ML estimates (not simulated directly):

ML-HSE predicts that amorphous Si8As3Te74Se15 (remark: a learned potential made the glass) has an estimated band gap excluding tail states of 1.35 eV.

an ML model of the study of a defect (r2SCAN, against HSE06's band edges) predicts that the Y self-interstitial (Y_i) in fergusonite yttrium vanadate (remark: further charges may be stable) has a formation energy of the defect with the Fermi level at mid-gap, under growth conditions that favour it of 2.17 eV.

ML-r²SCAN predicts that the (131) facet of orthorhombic SiW2 in Cmmm, no. 65 has a surface energy γ of 2.64 J/m².

ML-r²SCAN predicts that tetragonal C8MgN8Pt2Sr in P42/mcm, no. 132 has a conduction-band effective mass of 0.90 mₑ.

ML-r²SCAN predicts that rhombohedral In2O6ScY in R3, no. 146 has an effective hole mass of 4.0 mₑ.

ML-r2SCAN on a learned potential's paths gives Ir_i migration in tetragonal Al7Cu22Ir28Ni3 in P4/mmm, no. 123 (path: the easiest) an E_mig of 0.74 eV.

ML-r2SCAN+rVV10 gives monoclinic C14H12BClN2O2 in C2/m, no. 12 a conduction-band effective mass of 5.5 mₑ.

ML-HSE06 with spin–orbit coupling predicts that the Zn0.5Cd0.5Se/GaAs0.25Sb0.75 heterojunction on a (001) InP substrate (remark: this method failed a lab check) has a valence band lineup (Zn0.5Cd0.5Se measured from GaAs0.25Sb0.75) of -1.49 eV.

ML-r²SCAN predicts that monoclinic AgHoInLiSe4 in P2/c, no. 13 has an ε_inf of 8.4.

ML-r2SCAN+rVV10 with HSE06 band edges predicts that Ca-terminated CaSnO3(010) with a CoAl(110) overlayer has an electron Schottky barrier of 0.34 eV.

ML-r²SCAN predicts that the (10-17) surface of Al22Si3Pd8Pt8 in R3 has a work function Φ of 4.53 eV.

ML-r2SCAN with HSE06's shift gives amorphous hafnium silicon strontium oxide (Hf0.54Si0.35Sr0.11O1.89) (remark: a learned potential made the glass; this method failed a lab check) an estimated E_Tauc of 5.86 eV.

ML-r2SCAN+rVV10 predicts that amorphous hafnium silicon indium oxide (Hf0.67Si0.23In0.1O1.95) (remark: a learned potential made the glass) has an energy of formation from the elements of -3.36 eV atom⁻¹.

ML-r²SCAN gives Sn as a dilute alloying solute in gamma-nickel a solution enthalpy referenced to the pure solute element of 0.05 eV.

ML-r²SCAN predicts that trigonal BiLaPt10 in P-3m1, no. 164 has a bulk modulus of 195 GPa.

ML-HSE predicts that substitutional Se on the As site (Se_As) in tetragonal As2Ca4O in I4/mmm, no. 139 (remark: further charges may be stable) has a (+/0) thermodynamic transition level above the valence band edge of 1.98 eV.

ML-r2SCAN and HSE06 gives monoclinic Au2O16S4Y in C2/m, no. 12 an ε(0) of 6.9.

ML-HSE06 with spin–orbit coupling gives the Al0.5625Ga0.4375P/AlAs heterojunction on a (001) In0.25Al0.75As substrate (remark: this method failed a lab check) a valence band lineup (Al0.5625Ga0.4375P measured from AlAs) of 0.01 eV.

ML-r²SCAN predicts that a dilute Cu solute in Na in Im-3m has a solution enthalpy referenced to the pure solute element of 0.84 eV.

ML-HSE gives the (01-18) surface of Ga2Se3 in R-3c (from the bulk band edges) an IP of 6.24 eV.

ML-r²SCAN predicts that a neutral missing Fe atom (V_Fe) in monoclinic Co2FeIrP8 in P2/c, no. 13 (Fe-rich chemical potentials) has a ΔEf of 3.46 eV.

ML-r²SCAN gives the (011) facet of triclinic manganese monosulfide in P-1, no. 2 an IP of 5.53 eV.

ML-r2SCAN+rVV10 gives a neutral missing Pd atom (V_Pd) in orthorhombic Pd2RhSe2 in Ibam, no. 72 (Pd-rich chemical potentials) a ΔEf of 0.63 eV.

ML-r2SCAN+rVV10 gives rhombohedral Te2TiU in R3m, no. 160 an estimated VBM–CBM gap of 0.00 eV.